Estimated by a model fitted to DFT

Q: What does ML-predicted r2SCAN give for Mn migration by the vacancy mechanism in SiC [F-43m] (3C, on Si's site, paired with a vacancy of Si, charge +1)?
A: The migration barrier is 5.86 eV.

Q: What does ML-predicted r2SCAN give for La hopping between interstitial positions in zinc-blende ZnTe [F-43m, no. 216] (q=+1)?
A: The migration barrier is 1.25 eV.

Task: estimate the ML-predicted HSE06 result for diffusion of the Si$_{O}$-V$_{O}$ complex in polar orthorhombic hafnium oxide [Pca2$_1$, no. 29] (q=+2).
Answer: migration barrier 1.9 eV

Q: What does surrogate HSE06 give for Be hopping between interstitial positions in bulk 2H-tungsten disulfide [P6$_3$/mmc, no. 194] (q=+2)?
A: The migration barrier is 0.63 eV.

Task: estimate the ML-predicted HSE06 result for Re hopping between interstitial positions in wurtzite gallium nitride [P6$_3$mc, no. 186] (q=+2).
Answer: migration barrier 1.51 eV

Q: What does ML-predicted r2SCAN give for S hopping between interstitial positions in zinc-blende gallium antimonide [F-43m, no. 216] (q=-2)?
A: The migration barrier is 1.16 eV.

Task: estimate the ML-estimated HSE06 result for Ti hopping between interstitial positions in cuprite cuprous oxide [Pn-3m, no. 224] (q=+4).
Answer: migration barrier 0.9 eV

Task: estimate the ML-HSE06 result for Mo hopping between interstitial positions in monoclinic zirconia [P2$_1$/c, no. 14] (q=+3).
Answer: migration barrier 2.48 eV

Q: What does ML-estimated r2SCAN give for diffusion of the As$_{O}$-V$_{O}$ complex in θ-alumina [C2/m, no. 12] (q=+3)?
A: The migration barrier is 2.49 eV.

Q: What does ML-estimated HSE06 give for Ca migration by the interstitial mechanism in LaAlO3 [R-3c] (rhombohedral, charge +2)?
A: The migration barrier is 1.44 eV.

Q: What does surrogate r2SCAN give for Na migration by the vacancy mechanism in Si [Fd-3m] (diamond-cubic, on Si's site, paired with a vacancy of Si, charge +1)?
A: The migration barrier is 2.36 eV.

Task: estimate the surrogate r2SCAN result for Sb migration by the interstitial mechanism in AlAs [F-43m] (zinc-blende, charge +1).
Answer: migration barrier 0.99 eV

Task: estimate the ML-predicted r2SCAN result for Sb hopping between interstitial positions in zinc-blende ZnSe [F-43m, no. 216] (q=0).
Answer: migration barrier 0.6 eV

Task: estimate the estimated r2SCAN result for F migration by the vacancy mechanism in NiSi [Pnma] (orthorhombic, on Si's site, paired with a vacancy of Si).
Answer: migration barrier 1.54 eV

Task: estimate the ML-r2SCAN result for diffusion of Sc-site Na via Sc vacancies in Sc2O3 [Ia-3] (bixbyite, -5 charge state).
Answer: migration barrier 2.38 eV

Task: estimate the ML-predicted r2SCAN result for Mn migration by the interstitial mechanism in LiTaO3 [R3c] (rhombohedral, charge +2).
Answer: migration barrier 1.97 eV

Task: estimate the ML-estimated r2SCAN result for Cr migration by the interstitial mechanism in GeO2 [P3121] (α-quartz, charge +1).
Answer: migration barrier 0.32 eV

Q: What does ML-predicted HSE06 give for N migration by the vacancy mechanism in YF3 [Pnma] (orthorhombic, on F's site, paired with a vacancy of F, charge +1)?
A: The migration barrier is 0.84 eV.

Task: estimate the estimated HSE06 result for Br hopping between interstitial positions in bixbyite indium oxide [Ia-3, no. 206] (q=+3).
Answer: migration barrier 1.57 eV

Task: estimate the ML-estimated r2SCAN result for As migration by the vacancy mechanism in TiO2 [I41/amd] (anatase, on O's site, paired with a vacancy of O, charge +1).
Answer: migration barrier 2.16 eV

Task: estimate the ML-predicted HSE06 result for Al migration by the interstitial mechanism in InGaAs2 [P-4m2] (ordered zinc-blende, charge +1).
Answer: migration barrier 0.94 eV

Q: What does ML-r2SCAN give for diffusion of Co-site Na via Co vacancies in Co [P63/mmc] (hcp)?
A: The migration barrier is 1.3 eV.

Task: estimate the ML-r2SCAN result for Mo migration by the interstitial mechanism in ZnS [F-43m] (zinc-blende, charge 0).
Answer: migration barrier 1.07 eV

Task: estimate the ML-predicted r2SCAN result for N migration by the vacancy mechanism in SiO2 [P3221] (α-quartz, on O's site, paired with a vacancy of O, charge 0).
Answer: migration barrier 4.52 eV